These calculated values have been blurred a little, so none is exact.

Applied to the oxygen–phosphorus complex (O_Se–P_Se) in 2H-tungsten(IV) selenide (remark: at or just beyond a band edge in HSE06), approximate hybrid DFT (HSE06) gives the (0/+) CTL below the CBM as 1.10 eV.
The predicted (+/2+) CTL below the CBM for the aluminum–tantalum complex (Al_Hf–Ta_Hf) in ferroelectric orthorhombic hafnium(IV) oxide, using approximate hybrid DFT (HSE06), is 5.76 eV.
Question: For the carbon–fluorine complex (C_S–F_S) in molybdenite (moly disulfide) (P63/mmc, hexagonal) (remark: at or just beyond a band edge in HSE06), what is the (3−/2−) CTL below the CBM in approximate hybrid DFT (HSE06)? Answer: about 0.26 eV.
In the case of the carbon–vacancy complex (C_B–V_N) in h-boron nitride (remark: C_B–v_N can rearrange into a lower defect), the (+/2+) CTL below the CBM from approximate hybrid DFT (HSE06) is 4.51 eV.
